Q: What does an ML model of a dielectric-dependent hybrid + SOC give for YAl0.25Lu0.75O3/NaSbO3 on SrTiO3(001) (remark: this method failed a lab check)?
A: The electron barrier from the first layer into the second is -4.0 eV.

Q: What does an ML model of a dielectric-dependent hybrid + SOC give for the LaAl0.5Lu0.5O3/Y0.5Bi0.5ScO3 heterojunction, (001) orientation, at the in-plane lattice constant of K0.5Ag0.5Ta0.75Sb0.25O3 (remark: this method failed a lab check)?
A: The electron barrier from the first layer into the second is -1.6 eV.

Task: estimate the ML model of a dielectric-dependent hybrid + SOC result for the PbHf0.25Sn0.75O3/SrZr0.5Sn0.5O3 heterojunction, (001) orientation, at the in-plane lattice constant of SrSnO3 (remark: this method failed a lab check).
Answer: electron barrier from the first layer into the second 2.1 eV

Q: What does an ML model of a dielectric-dependent hybrid + SOC give for the BaHf0.5Ge0.5O3/Ba0.5Pb0.5SnO3 heterojunction, (001) orientation, at the in-plane lattice constant of PbTiO3 (remark: this method failed a lab check)?
A: The electron barrier from the first layer into the second is -3.0 eV.

Q: What does an ML model of a dielectric-dependent hybrid + SOC give for the Ba0.5Sr0.5HfO3/PbHfO3 heterojunction, (001) orientation, at the in-plane lattice constant of BiScO3 (remark: this method failed a lab check)?
A: The electron barrier from the first layer into the second is -1.4 eV.

Q: What does an ML model of a dielectric-dependent hybrid + SOC give for the β-(Al0.75Ga0.25)2O3/β-(Al0.75In0.25)2O3 heterojunction, (−201) orientation, at the in-plane lattice constant of β-AlIn0.25Ga0.75O3 (remark: this method failed a lab check)?
A: The electron barrier from the first layer into the second is -0.2 eV.

Q: What does an ML model of a dielectric-dependent hybrid + SOC give for BaHf0.25Ge0.75O3/YGa0.25Lu0.75O3 on LaGaO3(001) (remark: this method failed a lab check)?
A: The electron barrier from the first layer into the second is 2.8 eV.

Q: What does an ML model of a dielectric-dependent hybrid + SOC give for KTaO3/BaZr0.5Ti0.5O3 on BaTiO3(001) (remark: this method failed a lab check)?
A: The electron barrier from the first layer into the second is 0.4 eV.

Task: estimate the ML model of a dielectric-dependent hybrid + SOC result for the β-AlIn0.5Ga0.5O3/β-Al0.25In0.5Ga1.25O3 heterojunction, (010) orientation, at the in-plane lattice constant of β-Ga2O3 (remark: this method failed a lab check).
Answer: electron barrier from the first layer into the second -0.3 eV

Q: What does an ML model of a dielectric-dependent hybrid + SOC give for β-Al0.25In0.25Ga1.5O3/β-Al1.25In0.5Ga0.25O3 on β-Al0.75Ga1.25O3(−201) (remark: this method failed a lab check)?
A: The electron barrier from the first layer into the second is 0.5 eV.

Q: What does an ML model of a dielectric-dependent hybrid + SOC give for the β-(Al0.25Ga0.75)2O3/β-AlIn0.5Ga0.5O3 heterojunction, (−201) orientation, at the in-plane lattice constant of β-Al0.5Ga1.5O3 (remark: this method failed a lab check)?
A: The electron barrier from the first layer into the second is -0.1 eV.

Task: estimate the ML model of a dielectric-dependent hybrid + SOC result for the Ba0.5Sr0.5Sn0.25Ti0.75O3/PbTiO3 heterojunction, (001) orientation, at the in-plane lattice constant of KTaO3 (remark: this method failed a lab check).
Answer: electron barrier from the first layer into the second -0.1 eV

Q: What does an ML model of a dielectric-dependent hybrid + SOC give for the La0.5Bi0.5ScO3/K0.5Ag0.5Ta0.75Sb0.25O3 heterojunction, (001) orientation, at the in-plane lattice constant of Ba0.5Pb0.5TiO3 (remark: this method failed a lab check)?
A: The electron barrier from the first layer into the second is -0.9 eV.

Q: What does an ML model of a dielectric-dependent hybrid + SOC give for the LaAl0.5Y0.5O3/La0.5Bi0.5ScO3 heterojunction, (001) orientation, at the in-plane lattice constant of Ba0.5Pb0.5ZrO3 (remark: this method failed a lab check)?
A: The electron barrier from the first layer into the second is -2.0 eV.

Task: estimate the ML model of a dielectric-dependent hybrid + SOC result for Ca0.5Pb0.5TiO3/LaGa0.25Sc0.75O3 on KTaO3(001) (remark: this method failed a lab check).
Answer: electron barrier from the first layer into the second 2.8 eV

Q: What does an ML model of a dielectric-dependent hybrid + SOC give for the KSbO3/LaAl0.5Sc0.5O3 heterojunction, (001) orientation, at the in-plane lattice constant of KSbO3 (remark: this method failed a lab check)?
A: The electron barrier from the first layer into the second is 3.9 eV.

Q: What does an ML model of a dielectric-dependent hybrid + SOC give for the LaAl0.5Sc0.5O3/Ba0.5Sr0.5TiO3 heterojunction, (001) orientation, at the in-plane lattice constant of SrTiO3 (remark: this method failed a lab check)?
A: The electron barrier from the first layer into the second is -2.9 eV.

Q: What does an ML model of a dielectric-dependent hybrid + SOC give for β-AlGaO3/β-Al1.5Ga0.5O3 on β-Al0.75In0.5Ga0.75O3(010) (remark: this method failed a lab check)?
A: The electron barrier from the first layer into the second is 0.4 eV.

Q: What does an ML model of a dielectric-dependent hybrid + SOC give for the β-(Al0.375Ga0.625)2O3/β-(Al0.75In0.25)2O3 heterojunction, (010) orientation, at the in-plane lattice constant of β-Al0.5Ga1.5O3 (remark: this method failed a lab check)?
A: The electron barrier from the first layer into the second is 0.0 eV.

Task: estimate the ML model of a dielectric-dependent hybrid + SOC result for the La0.5Bi0.5Lu0.5Y0.5O3/KNbO3 heterojunction, (001) orientation, at the in-plane lattice constant of Ba0.5Sr0.5TiO3 (remark: this method failed a lab check).
Answer: electron barrier from the first layer into the second -2.0 eV

Task: estimate the ML model of a dielectric-dependent hybrid + SOC result for β-Al0.25In0.5Ga1.25O3/β-Al0.75In0.25GaO3 on β-Al0.5Ga1.5O3(−201) (remark: this method failed a lab check).
Answer: electron barrier from the first layer into the second 0.6 eV

Q: What does an ML model of a dielectric-dependent hybrid + SOC give for the Ba0.5Sr0.5HfO3/BaTiO3 heterojunction, (001) orientation, at the in-plane lattice constant of BiGa0.75In0.25O3 (remark: this method failed a lab check)?
A: The electron barrier from the first layer into the second is -2.0 eV.

Task: estimate the ML model of a dielectric-dependent hybrid + SOC result for the Ba0.5Ca0.5Zr0.5Hf0.5O3/BaSnO3 heterojunction, (001) orientation, at the in-plane lattice constant of KTaO3 (remark: this method failed a lab check).
Answer: electron barrier from the first layer into the second -2.4 eV

Q: What does an ML model of a dielectric-dependent hybrid + SOC give for the LaGaO3/K0.5Ag0.5SbO3 heterojunction, (001) orientation, at the in-plane lattice constant of Ba0.5Sr0.5Zr0.25Ti0.75O3 (remark: this method failed a lab check)?
A: The electron barrier from the first layer into the second is -3.8 eV.

Q: What does an ML model of a dielectric-dependent hybrid + SOC give for the PbSnO3/BiGa0.5In0.5O3 heterojunction, (001) orientation, at the in-plane lattice constant of BiSc0.25In0.75O3 (remark: this method failed a lab check)?
A: The electron barrier from the first layer into the second is 0.5 eV.

Task: estimate the ML model of a dielectric-dependent hybrid + SOC result for the BaTiO3/K0.5Ag0.5Nb0.25Sb0.75O3 heterojunction, (001) orientation, at the in-plane lattice constant of Sr0.5Pb0.5HfO3 (remark: this method failed a lab check).
Answer: electron barrier from the first layer into the second -0.9 eV

Task: estimate the ML model of a dielectric-dependent hybrid + SOC result for the β-(In0.125Ga0.875)2O3/β-(In0.25Ga0.75)2O3 heterojunction, (−201) orientation, at the in-plane lattice constant of β-Ga2O3 (remark: this method failed a lab check).
Answer: electron barrier from the first layer into the second -0.1 eV

Q: What does an ML model of a dielectric-dependent hybrid + SOC give for the La0.5Bi0.5AlO3/YAl0.75Sc0.25O3 heterojunction, (001) orientation, at the in-plane lattice constant of CaTiO3 (remark: this method failed a lab check)?
A: The electron barrier from the first layer into the second is 2.5 eV.

Task: estimate the ML model of a dielectric-dependent hybrid + SOC result for the KNbO3/PbHfO3 heterojunction, (001) orientation, at the in-plane lattice constant of Ba0.5Sr0.5TiO3 (remark: this method failed a lab check).
Answer: electron barrier from the first layer into the second 0.9 eV

Q: What does an ML model of a dielectric-dependent hybrid + SOC give for the β-Al0.25In0.25Ga1.5O3/β-AlIn0.25Ga0.75O3 heterojunction, (−201) orientation, at the in-plane lattice constant of β-Ga2O3 (remark: this method failed a lab check)?
A: The electron barrier from the first layer into the second is 0.5 eV.

Q: What does an ML model of a dielectric-dependent hybrid + SOC give for the PbTiO3/LaScO3 heterojunction, (001) orientation, at the in-plane lattice constant of BaHf0.25Sn0.75O3 (remark: this method failed a lab check)?
A: The electron barrier from the first layer into the second is 2.8 eV.

Task: estimate the ML model of a dielectric-dependent hybrid + SOC result for the BiScO3/YGa0.75Lu0.25O3 heterojunction, (001) orientation, at the in-plane lattice constant of CaSnO3 (remark: this method failed a lab check).
Answer: electron barrier from the first layer into the second 1.7 eV